Estimates, from a fitted model

For each compound: ML-estimated room-temperature thermal conductivity [W/mK]; ML-estimated Young's modulus E [GPa]
Cs6CaTe4 | 0.56 14
KLa0.1Sm0.9Se2 | 2.0 57
Ir1.9As0.1F6 | 4.2 59
Sc0.38Yb1.62Si2O7 | 3.9 190
BeTi2S5 (No. 63) | 2.1 100
K2MgTiO4 (Fm-3m) | 2.4 80
LiClO3 | 1.7 39
NiSn3 | 31 100
Mg2Ge0.89Si0.11 | 4.2 100
HgVO3 | 2.1 90
SrMnO2 | 3.5 130
NbI4F (No. 2) | 0.77 21
La6Eu3Ag7PS18 | 0.77 66
FePbSe | 2.0 53
BaBe2Sb2 | 3.9 79
CaZn (No. 61) | 59 41